Machine-learning estimates, not calculations

compound	method	remark	result
Sr2ZnN2(001)/CaO2(001) interface	ML-estimated r2SCAN+rVV10	-	work of separation per unit area 0.83 J/m^2
HoHg(100)/SnO2(101) interface	ML-estimated r2SCAN+rVV10	this method failed a lab check: work of separation	work of separation per unit area 4.86 J/m^2
SrAg5(0001)/Sb(0001) interface	ML-estimated r2SCAN+rVV10	-	work of separation per unit area 1.01 J/m^2
ScGe2(010)/TiO2(112) [I41/amd] interface	ML-estimated r2SCAN+rVV10	this method failed a lab check: work of separation	work of separation per unit area 1.97 J/m^2
VN(100)/Mg2Si(110) interface	ML-estimated r2SCAN+rVV10	this method failed a lab check: work of separation	work of separation per unit area 1.14 J/m^2
Mo(110)/Gd2Sn2O7(110) interface	ML-estimated r2SCAN+rVV10	this method failed a lab check: work of separation	work of separation per unit area 1.5 J/m^2
CuInSe2(101)/Ba2ZnN2(110) interface	ML-estimated r2SCAN+rVV10	-	work of separation per unit area 1.21 J/m^2
film of Sc(0001) on Al-terminated Ti3AlC2(0001) (312 MAX type)	ML-estimated r2SCAN+rVV10	this method has passed no lab check, and failed one on pairs that react	interface separation energy 3.05 J/m^2